A fitted model's guesses for possibly hypothetical materials (not calculations).

When C on the O site (CO) in O4 S1 Sr1 (Pnma, no. 62) is calculated with ML-DFT-HSE06 (remark: further charges may be stable), the trap level E$_t$ − E$_v$ (−/0) is 4.53 eV.
We ran ML-HSE06 + SOC on the InGaAs (68.75% In)/In$_{0.8125}$Ga$_{0.1875}$As$_{0.875}$P$_{0.125}$ heterojunction grown on AlAs(001) (remark: this method failed a lab check) and found that its conduction band offset E$_c$(In$_{0.8125}$Ga$_{0.1875}$As$_{0.875}$P$_{0.125}$) − E$_c$(In$_{0.6875}$Ga$_{0.3125}$As) is 0.02 eV.
We ran ML-r²SCAN+rVV10 with HSE06 band edges on a HfTe$_3$(001)/PbSe(100) stack (remark: this method failed a lab check) and found that its electron injection barrier is 0.50 eV.
We ran an ML model of the study of a defect (r²SCAN, against HSE06's band edges) on interstitial S in SiO2 (C2/c) (remark: further charges may be stable) and found that its formation energy of the defect with the Fermi level at mid-gap, under growth conditions that favour it is 4.54 eV.
When amorphous SbSeO (atomic ratio Sb:Se:O = 34:15:51) is calculated with an ML model of a learned potential, the mass per unit volume is 5.01 g cm⁻³.
When Ca1 I3 Na1 (R-3, no. 148) is calculated with ML-DFT-r2SCAN, the m$_e$* is 0.96 m_0.
We ran ML-r²SCAN with HSE06 band edges on a P vacancy (VP) in Ba1 Li4 P2 (R-3m, no. 166) (under the most favorable growth conditions for the defect) (remark: further charges may be stable) and found that its formation energy (E$_F$ = E$_g$/2) is 0.04 eV.
We ran ML-r²SCAN with HSE06 band edges on Pd on the Sn site (PdSn) in Cd1 Cu2 S4 Sn1 (I-42m, no. 121) (remark: further charges may be stable) and found that its trap level E$_t$ − E$_v$ (−/0) is 0.63 eV.
When a VNi$_3$(101)/orthorhombic CaSnO$_3$(001) stack is calculated with ML-r²SCAN+rVV10 with HSE06 band edges (remark: this method failed a lab check), the electron injection barrier is 0.28 eV.
We ran ML-r²SCAN+rVV10 with HSE06 band edges on Cu(001) on MgF2(100) (rutile structure) and found that its electron injection barrier is 2.56 eV.
We ran ML-r²SCAN+D3 on amorphous GeSiSe (atomic ratio Ge:Si:Se = 42:4:54) (remark: a learned potential made the glass) and found that its formation energy per atom (ΔE$_f$) is -0.17 eV atom⁻¹.
We ran ML-r²SCAN+rVV10 on Cr$_3$C(001) on a Mg$_2$NF(001) substrate (remark: this method failed a lab check) and found that its ideal work of separation is 2.28 J m-2.